# Approximate values from a learned model for possibly hypothetical materials (not simulated directly)

[ML-r2SCAN] rhombohedral Mg₃HfRh₈ (space group R3m, No. 160): density = 9.7 g/cm³
[ML-r2SCAN+rVV10] Mg3Ti2AgBiSe3S6 (space group P-31m): density = 4.55 g/cm³
[ML-r2SCAN+rVV10] triclinic MoIrSb₄C₆O₆F₂₆ (space group P1, No. 1): density = 3.73 g/cm³
[ML-r2SCAN] tetragonal Ag₁₆Mg₈ThGe₇S₃₂ (space group P-42m, No. 111): density = 4.18 g/cm³
[ML-r2SCAN+U] triclinic Ba₂Cr₃O₈ (space group P-1, No. 2): density = 5.12 g/cm³
[ML-r2SCAN] rhombohedral Al₃BiO₆ (space group R-3c, No. 167): density = 6.13 g/cm³
[ML-r2SCAN] Th2Al11Zn2Cu8 (space group C2221): density = 6.54 g/cm³
[ML-r2SCAN] monoclinic Sr₃Zn₄Ga₂ (space group C2/m, No. 12): density = 4.93 g/cm³
[ML-HSEsol] Y4LuTi4In3O20 (space group Pmma): density = 6.08 g/cm³
[ML-r2SCAN] rhombohedral Mg₄MnAu₁₅ (space group R-3m, No. 166): density = 14.8 g/cm³
[ML-r2SCAN] rhombohedral CaCu₅In (space group R-3m, No. 166): density = 7.25 g/cm³
[ML-r2SCAN] triclinic Pt₅SbSe₃ (space group P-1, No. 2): density = 12.8 g/cm³
[ML-r2SCAN+rVV10] trigonal Rb₂Y₂SeS₃ (space group P3m1, No. 156): density = 3.98 g/cm³
[ML-r2SCAN] Na3CrC3 (space group Cmc21): density = 2.32 g/cm³
[ML-HSE06] Zn2ZrO4 (space group R-3): density = 4.75 g/cm³
[ML-r2SCAN] tetragonal CrAgCu₂ (space group P4mm, No. 99): density = 8.68 g/cm³
[ML-r2SCAN+rVV10] triclinic Fe₆Sn₄Te₁₅Ir₈W₂ (space group P1, No. 1): density = 10.0 g/cm³
[ML-r2SCAN+rVV10] cubic SnH₇N₂Cl₆F (space group Fm-3m, No. 225): density = 2.42 g/cm³
[ML-r2SCAN] KRbRe2O6 (space group Imma): density = 7.59 g/cm³
[ML-r2SCAN] Sc5Ir3Au7 (space group Imm2): density = 13.5 g/cm³
[ML-r2SCAN] YBe2Ag2 (space group I4/mmm): density = 6.52 g/cm³
[ML-r2SCAN+rVV10] rhombohedral MgPt₃ (space group R-3m, No. 166): density = 16.2 g/cm³
[ML-r2SCAN] Ag3Sc3W2O12 (space group Ia-3d): density = 6.75 g/cm³
[ML-r2SCAN] Ni3PtP4 (space group P21/m): density = 7.83 g/cm³
[ML-r2SCAN] TmSc3O6 (space group Pnma): density = 5.74 g/cm³
[ML-r2SCAN] rhombohedral Ba₂Mg₃Ti₂Zn₅Pt₄ (space group R-3m, No. 166): density = 7.93 g/cm³
[ML-r2SCAN+rVV10] rhombohedral Li₈HBr₃Cl₄ (space group R-3m, No. 166): density = 2.68 g/cm³
[ML-r2SCAN] tetragonal ZnCrNi₁₂Pd₅ (space group I-4m2, No. 119): density = 9.8 g/cm³
[ML-r2SCAN] orthorhombic LuMn₂ (space group Cmcm, No. 63): density = 8.53 g/cm³
[ML-r2SCAN+rVV10] monoclinic TlIF (space group P2₁/c, No. 14): density = 6.72 g/cm³
[ML-r2SCAN] Zn3SnRu3 (space group R-3): density = 9.7 g/cm³
[ML-r2SCAN] orthorhombic Ra₂HfO₄ (space group Pbam, No. 55): density = 9.2 g/cm³